compound & theory & remark & barrier height ΦBn [eV] \\
\hline
BaSi6 deposited on BP(001) & ML-r²SCAN with HSE06 band edges & this method failed a lab check & 1.07 \\
La3S4 deposited on AlN(10-10) & ML-r²SCAN with HSE06 band edges & this method failed a lab check & 2.16 \\
Mo3Ga deposited on c-BN(110) & ML-r²SCAN with HSE06 band edges & this method failed a lab check & 3.05 \\
NbZn3 deposited on CdS(0001) & ML-r²SCAN with HSE06 band edges & this method failed a lab check & 0.07 \\
Ti2Cu3 deposited on β-Ga2O3(001) & ML-r²SCAN with HSE06 band edges & this method failed a lab check & 0.00 \\
Zr3Au deposited on CdS(0001) & ML-r²SCAN with HSE06 band edges & this method failed a lab check & -0.31 \\
TiCu2Al deposited on F-terminated diamond(111) & ML-r²SCAN with HSE06 band edges & this method failed a lab check & 0.64 \\
Pd3B deposited on GaAs(001) & ML-r²SCAN with HSE06 band edges & this method failed a lab check & 0.72 \\
NbCr2 deposited on β-Ga2O3(001) & ML-r²SCAN with HSE06 band edges & this method failed a lab check & 0.15 \\
Hf2Au deposited on 4H-SiC(000-1) & ML-r²SCAN with HSE06 band edges & this method failed a lab check & 1.06 \\
NiAs2 deposited on Ge(111) & ML-r²SCAN with HSE06 band edges & this method failed a lab check & 0.64 \\
TaPd3 deposited on F-terminated diamond(001) & ML-r²SCAN with HSE06 band edges & this method failed a lab check & 1.07 \\
LaIr5 deposited on GaAs(001) & ML-r²SCAN with HSE06 band edges & this method failed a lab check & 0.51 \\
Rh deposited on diamond(110) & ML-r²SCAN with HSE06 band edges & this method failed a lab check & 4.22 \\
Y3Ge5 deposited on O-terminated diamond(001) & ML-r²SCAN with HSE06 band edges & this method failed a lab check & 3.71 \\
Hf2Ga3 deposited on diamond(110) & ML-r²SCAN with HSE06 band edges & this method failed a lab check & 4.28 \\
HfSi deposited on AlGaN2(10-10) & ML-r²SCAN with HSE06 band edges & this method failed a lab check & 1.53 \\
Ni2Ga3 deposited on AlN(10-10) & ML-r²SCAN with HSE06 band edges & this method failed a lab check & 2.82 \\
Ni4B3 deposited on c-BN(001) & ML-r²SCAN with HSE06 band edges & this method failed a lab check & 3.11 \\
Ti3Au deposited on ZnSe(001) & ML-r²SCAN with HSE06 band edges & this method failed a lab check & 0.98 \\
Hf2Ga3 deposited on N-terminated diamond(110) & ML-r²SCAN with HSE06 band edges & this method failed a lab check & 2.63 \\
Pt2Ge on SiGe(001) & ML-r²SCAN with HSE06 band edges & this method failed a lab check & 0.83 \\
LaPt2 deposited on CdS(0001) & ML-r²SCAN with HSE06 band edges & this method failed a lab check & -0.38 \\
Sc3RuC4 deposited on β-Ga2O3(-201) & ML-r²SCAN with HSE06 band edges & this method failed a lab check & -0.36 \\
Nb3Sn deposited on InP(001) & ML-r²SCAN with HSE06 band edges & this method failed a lab check & 0.38 \\
VCoSi deposited on AlGaN2(0001) & ML-r²SCAN with HSE06 band edges & this method failed a lab check & 1.27 \\
YPd3 deposited on H-terminated diamond(001) & ML-r²SCAN with HSE06 band edges & this method failed a lab check & 4.07 \\
TaRh3 on ZnO(10-10) & ML-r²SCAN with HSE06 band edges & this method failed a lab check & -0.09 \\
C49-TiSi2 deposited on SiGe(110) & ML-r²SCAN with HSE06 band edges & this method failed a lab check & 0.64 \\
YRh on GaN(0001) & ML-r²SCAN with HSE06 band edges & this method failed a lab check & 0.80 \\
WC deposited on Si(001), with interfacial Mo & ML-r²SCAN with HSE06 band edges & this method failed a lab check & 0.49 \\
ScCu2Ga deposited on AlGaN2(10-10) & ML-r²SCAN with HSE06 band edges & this method failed a lab check & 1.68 \\